Estimates, from a fitted model

# ML-estimated compression modulus [GPa]; ML-estimated average volume per atom [Å³]
Cr0.513Fe1.4772Ni0.9848Te4, 48.4 21.6
FeBrO, 32.6 18.41
Rb2Hg2TeBr8, 13.0 34.5
FeCuP, 142 11.99
Tb4Y4Ni6Mo8C13, 174 13.52
In3TeI, 23.6 33.4
Rb2Pt7Se15, 33.3 24.3
tetragonal Bi2Pb3N4O3 (P-42_1m), 45.1 18.12
Mg2Mn(AsO4)2, 79 12.93
Eu1.9Ba0.1ZnSb2, 42.1 29.9
Mn2Ni, 105 12.71
Rb2Y2Lu2S7, 47.5 26.3
GeSO4, 20.9 13.70
Zn2N6, 28.5 14.23
Mn3NiO5, 158 10.37
Yb2C2O7, 112 11.47
MgSc2O4, 166 11.70
PbSmO2Br, 55 20.3
orthorhombic BrSeF3 (P2_12_12_1), 10.2 20.3
BaMn2Sn2, 45.6 26.4
Al7Se10, 42.3 24.6
Au0.32Pd0.68Te2, 61 25.0
Rh5PB2, 239 11.60
HoMo0.99O0.01, 96 21.8
ZrTi2 (Fd-3m), 99 19.57
Ni2GaSi, 168 11.62
DySiRu (P6/mmm), 123 18.05
EuGe3Au, 75 20.9
TbTl2, 57 26.0
Tl2Ru2O4, 84 14.92
LaCuAs2, 86 20.7
Bi0.5La0.5I3, 13.1 43.5